Output of a DFT surrogate for materials that may not exist

ML-DFT-r2SCAN run on Rh6AlGe (P4/mmm, #123) finished: bulk over shear modulus = 2.40